Approximate values from a learned model for materials that may not exist:

Crystal & Space group & System & Theory & Defect formation energy E_form of a closely spaced antisite pair [eV] \\
\hline
MgP₂ & P6/mmm & (P_Mg + Mg_P) defect complex, charge: 0 & ML-r²SCAN & 2.45 \\
K₅Ti₃ON₅ & C2 & (K_N + N_K) defect complex, charge: 0 & ML-r²SCAN & 4.63 \\
ordered BeZn₀.₅Hg₀.₅Te₂ & C2/m & (Be_Zn + Zn_Be) defect complex, charge: 0 & ML-r²SCAN+rVV10 & -0.01 \\
YCu₂O₄ & C2/c & (Cu_Y + Y_Cu) defect complex, charge: 0 & ML-r²SCAN & 3.45 \\
HfZr₂TaMnAlFe₂ & P4/nmm & (Zr_Fe + Fe_Zr) defect complex, charge: 0 & ML-r²SCAN & 1.27 \\
PbS₂ & I4/mcm & (Pb_S + S_Pb) defect complex, charge: 0 & ML-r²SCAN+rVV10 & 2.80 \\
NaCr₂O₄ & Fd-3m & (Na_Cr + Cr_Na) defect complex, charge: 0 & ML-r²SCAN & 2.00 \\
CH₇N₉ & P2₁/c & (N_H + H_N) defect complex, charge: 0 & ML-r²SCAN & 0.63 \\
KAlCr₂O₈ & P-3m1 & (Al_Cr + Cr_Al) defect complex, charge: 0 & ML-r²SCAN+U & 2.91 \\
HfZrCu & P4/mmm & (Cu_Zr + Zr_Cu) defect complex, charge: 0 & ML-r²SCAN & 2.02 \\
Pd6Zn2P & P-62m & Zn and P on each other's sites, charge: 0 & ML-r²SCAN & 0.70 \\
Ta2Cu12P7 & P-6 & Cu and Ta on each other's sites, charge: 0 & ML-r²SCAN & 1.54 \\
AgAlO2 & P31m & Ag and Al on each other's sites, charge: 0 & ML-r²SCAN & 5.95 \\
Nb₃Ga₂N & P4₁32 & (Ga_Nb + Nb_Ga) defect complex, charge: 0 & ML-r²SCAN & 3.07 \\
Sr₄Fe₃ReO₁₂ & Im-3m & (Fe_Sr + Sr_Fe) defect complex, charge: 0 & ML-r²SCAN+U & 4.43 \\
AgSbW4O14 & I4 & Ag and Sb on each other's sites, charge: 0 & ML-r²SCAN & 0.64 \\
Mg₃Si & Pnma & (Mg_Si + Si_Mg) defect complex, charge: 0 & ML-r²SCAN & 1.57 \\
Rb₂BaP₄O₁₂ & I-4 & (Ba_P + P_Ba) defect complex, charge: 0 & ML-r²SCAN & 5.80 \\
La₃RhGe₅ & P-62m & (Ge_Rh + Rh_Ge) defect complex, charge: 0 & ML-r²SCAN & 0.93 \\
Ni₃Zn₂Ga & P-3m1 & (Ni_Ga + Ga_Ni) defect complex, charge: 0 & ML-r²SCAN & 0.63 \\
ordered TiGe₀.₂₅Si₀.₇₅ & P2₁/m & (Ge_Si + Si_Ge) defect complex, charge: 0 & ML-r²SCAN & 0.00 \\
Ga3InP4 & I-42m & In and Ga on each other's sites, charge: 0 & ML-r²SCAN & 0.01 \\
CaAu₂In₂ & I4/mmm & (Au_In + In_Au) defect complex, charge: 0 & ML-r²SCAN & 0.57 \\
Sc₃Pt₂ & P4/mbm & (Pt_Sc + Sc_Pt) defect complex, charge: 0 & ML-r²SCAN & 2.30 \\